Estimates only: a machine-learned model predicted what each named method would give, and no value below is a calculation or measurement. Some random noise has been added.

Our ML-predicted HSE06 hybrid DFT estimate of the pairing energy for neutral defects (energy cost of separating the pair) for a Hf_Ge-Ru_Si pair in zinc-blende Si0.5Ge0.5 (ordered mixed crystal) is 1.0 eV.
[ML-predicted HSE06 hybrid DFT] The sequential binding energy (energy with which the preformed neutral cluster holds one further neutral interstitial) for interstitial niobium trapped by a vacancy whose nearest neighbours include four Mg in diamond-cubic Ge (Fd-3m) is 1.94 eV.
The entry for a dopant-vacancy complex of composition BiAs3V in diamond-cubic Ge (Fd-3m, No. 227) records the ML-predicted HSE06 hybrid DFT full dissociation energy (cost of separating the cluster into a vacancy and individual dopants, all neutral) as 6.47 eV.
The predicted complex binding energy (neutral pair from neutral constituents, isolated defects minus complex) for Ca on Ge's site next to interstitial Hf in zinc-blende SiGe (F-43m, an ordered alloy), using ML-predicted HSE06 hybrid DFT, is about 2.5 eV.
For the Se_Ge-La_Ge associate in α-Ge, we find the ML-predicted HSE06 hybrid DFT association energy (positive means attraction) for neutral defects to be 2.87 eV.
System: scandium at an interstitial site held at the dopant-decorated vacancy Ga4V in silicon-I (remark: all defects neutral); functional: ML-predicted HSE06 hybrid DFT; stepwise interstitial binding energy: about 1.8 eV.
What does ML-predicted HSE06 hybrid DFT give for the binding energy (positive if they attract) (between neutral defects) of La on Si's site next to Te on Si's site in diamond cubic Si (Fd-3m)? 2.88 eV.
Based on ML-predicted HSE06 hybrid DFT, the incremental interstitial binding energy for the ruthenium interstitial attached to a vacant site bordered by two Se in substitutional positions in silicon-I (remark: all defects neutral) is estimated at about 1.9 eV.
ML-predicted HSE06 hybrid DFT predicts the binding energy Eb (positive means attraction) for neutral defects for a nearest-neighbor Ge_Si–Mo_Si pair in Si to be -0.12 eV.
Method: ML-predicted HSE06 hybrid DFT; property: total association energy (energy released when the vacancy and all dopants come together, all species neutral); structure: a single Ge2S2V defect in Si; value: about 6.4 eV.
The ML-predicted HSE06 hybrid DFT result for the binding energy Eb for neutral defects (positive if bound) of the Ni_{i}–Ta_{i} center in zinc-blende GeSi (alloy with ordered site occupancy) is about 1.16 eV.
For In<sub>Si</sub>–W<sub>i</sub> in zinc-blende SiGe (an ordered alloy), the pair binding energy (positive means attraction) for neutral defects at the ML-predicted HSE06 hybrid DFT level of theory is 1.1 eV.
